Estimates for ideal, clean interfaces

TaN(10-11) (P-62m) on top of Cu3NbS4(110) (P-43m)
functional: ML-predicted r2SCAN+rVV10
remark: this method failed a lab check: work of separation
work of interfacial separation: 1.44 J/m²

R-3c Ti2O3(0001) on P-3m1 Sc2C(0001)
functional: ML-predicted r2SCAN+rVV10
work of interfacial separation: 1.73 J/m²

interface between Ta(110) and ζ-Fe2N-structured Mo2C(111)
functional: ML-predicted r2SCAN+rVV10
remark: this method has passed no lab check, and failed one on pairs that react
work of separation (WoS): 4.46 J/m²

AgMg(110) on SrF2(110) (fluorite structure)
functional: ML-predicted r2SCAN+rVV10
remark: this method failed a lab check: a work of adhesion's change between two substrates
work of separation (WoS): 0.54 J/m²

Fd-3m PrPt2(111) on I4/mcm Hf2Ge(112)
functional: ML-predicted r2SCAN+rVV10
work of interfacial separation: 3.94 J/m²

I41/amd WB(001) on P2/c InTaO4(010)
functional: ML-predicted r2SCAN+rVV10
remark: this method failed a lab check: work of separation
work of interfacial separation: 1.68 J/m²

NbIr(110) (P4/mmm) on top of Ba2PdF6(100) (Cmce)
functional: ML-predicted r2SCAN+rVV10
remark: this method failed a lab check: work of separation
work of interfacial separation: 1.76 J/m²

Ir3Si(101) (I4/mcm) on top of InSe(0001) (P63/mmc)
functional: ML-predicted r2SCAN+rVV10
remark: this method failed a lab check: work of separation
work of interfacial separation: 0.95 J/m²